Properties predicted by machine learning

[ML-r2SCAN] hexagonal Zn3AuPt2Hf3 (space group No. 189): predicted band gap with SOC = 0.00 eV
[ML-r2SCAN] LaN2Ni2 (space group C2/m): ρλ along the worst axis = 40.4 ×10⁻¹⁶ Ω m²